Learned estimates of DFT results for possibly hypothetical materials (not first-principles results):

Within ML-r2SCAN meta-GGA, ScTi7N8 [I4/m] is found to have a plasma frequency of 6.0 eV.
Ag2 Hg1 Sn1 Te4(102) [I-4] was studied in ML-r2SCAN+rVV10, where its surface energy equals 0.4 J/m².
Within ML-r2SCAN meta-GGA, B1 Ba1 Bi1 N4 Sc2 Ti5 [I-4m2] is found to have a bulk modulus of 112 GPa.
Within ML-HSE06 hybrid DFT, Ag2 Ni1 Se6 Ti2(0001) [P-31m] (from the bulk band edges) is found to have an ionization potential of 4.8 eV.
amorphous Si0.71Al0.23Y0.06O1.419N0.291 was studied in ML-r2SCAN meta-GGA (remark: a learned potential made the glass), where its predicted gap with tail states equals 3.9 eV.
the VPd2–GaSb (110) interface was studied in ML-r2SCAN meta-GGA, where its interface energy equals 0.0 J/m².
Within ML-r2SCAN with HSE06 band edges, ytterbium substituting for copper in wurtzstannite Cu2ZnSnS4 (in the growth that favours it most) (remark: further charges may be stable) is found to have a formation energy with Fermi level in mid gap of 1.4 eV.
amorphous Hf86Al14 oxynitride with 45% N was studied in ML-r2SCAN+rVV10 (remark: a learned potential made the glass), where its Young's modulus equals 167 GPa.
Within ML-r2SCAN+rVV10, amorphous P21In18Si35Te26 (remark: a learned potential made the glass) is found to have a formation energy of -0.1 eV/atom.
Within ML-r2SCAN meta-GGA, SiO2/HfO2 (amorphous, oxide dipole layer with Sr/Th = 50/50) (remark: a learned potential made the glass; this method failed a lab check; the HfO2 is largely crystalline) is found to have a threshold shift of -0.80 V.
Cs1 Ho1 S4 Ti1 [P212121] was studied in ML-r2SCAN+rVV10 (remark: without LO-TO splitting), where its top optical phonon equals 461 cm⁻¹.
Within ML-r2SCAN+U, Ni1 O5 Sc2 [P-1] is found to have a predicted band gap of 0.9 eV.
Within ML-r2SCAN with HSE06's shift, amorphous Hf64Sr36 oxynitride with 50% N (remark: a learned potential made the glass; this method failed a lab check) is found to have a predicted Tauc gap of 3.2 eV.
Cd1 Nb1 O3(001) [Pnma] was studied in ML-r2SCAN meta-GGA, where its surface energy equals 0.9 J/m².
Within ML-r2SCAN meta-GGA, Fe3Co2Al3 [Amm2] is found to have a resistivity at 300 K of 17 μΩ cm.
Co1 K1 S3 U1 [Cmcm] was studied in ML-r2SCAN meta-GGA, where its predicted band gap equals 0.0 eV.
Within ML-r2SCAN meta-GGA, crystalline Nb3Pt in contact with HfSiO4, with 2 O/nm² at the interface (remark: a learned potential made the glass) is found to have a unrelaxed work of separation of 2.2 J/m².
C2 Ga1 Ge1 Ta4 [P-6m2] was studied in ML-r2SCAN meta-GGA, where its bulk modulus equals 214 GPa.
C8H21ClO3Se [P-1] was studied in ML-r2SCAN+rVV10, where its mean electron mass equals 4 electron masses.
Within ML-r2SCAN meta-GGA, amorphous Co41Fe49Si10 (remark: a learned potential made the glass) is found to have a formation energy of 0.0 eV/atom.
Within ML-r2SCAN+rVV10 with HSE06 band edges, Fe(110) on CaSnO3(001) (orthorhombic perovskite structure) is found to have an electron barrier of 0.3 eV.
amorphous Ge22Sb13As6Se33Te26 was studied in ML-r2SCAN+D3 (remark: a learned potential made the glass), where its formation energy equals -0.1 eV/atom.
Within an ML model of the study of a defect (r2SCAN, against HSE06's band edges), interstitial magnesium in Ge1 In2 Se1 [I-42d] (remark: further charges may be stable) is found to have a defect's formation energy in mid-gap, under the growth that favours it of 0.8 eV.
Be2BiB2SbSO7 [P-1] was studied in ML-r2SCAN meta-GGA, where its mean lattice thermal conductivity with one isotope of each element at 300 K by the Boltzmann equation in r2SCAN equals 4 W/(m K).
Tl3Ti in contact with HfO2 was studied in ML-r2SCAN meta-GGA (remark: a learned potential made the glass), where its unrelaxed work of separation equals 1.0 J/m².
Within ML-HSE06+SOC, the Al0.1875In0.8125P/In0.5625Al0.4375As0.8125P0.1875 interface on a (001) InP substrate (remark: this method failed a lab check) is found to have a hole barrier from the first layer into the second of -0.2 eV.
Cu1 Rb1 Te2(101) [Pmma] was studied in ML-r2SCAN meta-GGA, where its work function equals 4.1 eV.
Within ML-r2SCAN+rVV10 with HSE06 band edges, bromine substituting for tellurium in Ge1 Li2 Te4 Tl2 [Fmm2] (in the growth that favours it most) (remark: further charges may be stable) is found to have a formation energy with Fermi level in mid gap of 0.7 eV.
Within ML-r2SCAN with HSE06's shift, amorphous 27.4Al2O3-43.3HfO2-22.9SiO2-6.4TiO2 (mol%) (remark: a learned potential made the glass; this method failed a lab check) is found to have a predicted Tauc gap of 4.5 eV.
Within ML-RPBE, Cu7 Mg1 V10(001) [Amm2] is found to have an adsorption energy of O by RPBE of -0.1 eV.
C13H12Br2N2OZn [P-1] was studied in ML-r2SCAN+rVV10, where its hole mass equals 7 m_e.
The (110) surface of MgZnAl4S8 [F-43m] (from the bulk band edges) was studied in ML-HSE06 hybrid DFT, where its ionization potential equals 7.3 eV.